Surrogate-model predictions

1. P63/mmc Pr(0001)/P-6m2 MoC(11-20): estimated r2SCAN+rVV10 work of separation per unit area 3.3 J m-2
2. P4/mcc TaTe4(100)/I4/mmm NbPd3(101): estimated r2SCAN+rVV10 work of separation per unit area 2.5 J m-2
3. P4/nmm NdOCl(001)/I-4 ZnGa2Te4(100): estimated r2SCAN+rVV10 work of separation per unit area 0.2 J m-2
4. P42/mnm RuO2(110)/Pm-3m HfRu(110): estimated r2SCAN+rVV10 work of separation per unit area 4.3 J m-2
5. Pm-3m CoGa(110)/P-43m Cu3TaTe4(110): estimated r2SCAN+rVV10 (remark: this method failed a lab check: work of separation) work of separation per unit area 1.1 J m-2
6. P6222 CrSi2(10-10)/Pnma YF3(010): estimated r2SCAN+rVV10 work of separation per unit area 0.9 J m-2
7. P63/mmc Be(0001)/Pnma Sn2S3(001): estimated r2SCAN+rVV10 (remark: this method failed a lab check: work of separation) work of separation per unit area 0.5 J m-2
8. Pm-3m AuZn(111)/F-43m AlSb(111)A: estimated r2SCAN+rVV10 (remark: this method failed a lab check: work of separation) work of separation per unit area 1.7 J m-2
9. P6/mmm YCu5(0001)/P63/mcm Y5Ge3(10-10): estimated r2SCAN+rVV10 work of separation per unit area 2.6 J m-2
10. Fd-3m YIr2(100) on Pm-3m Ti3InN(100): estimated r2SCAN+rVV10 work of separation per unit area 3.8 J m-2
11. I4/mmm Sr2ZnN2(001) on Cmc21 SrBi2Ta2O9(100): estimated r2SCAN+rVV10 work of separation per unit area 1.5 J m-2
12. P63/mmc PdTe(10-10)/R-3c IrF3(10-14): estimated r2SCAN+rVV10 (remark: this method failed a lab check: work of separation) work of separation per unit area 1.8 J m-2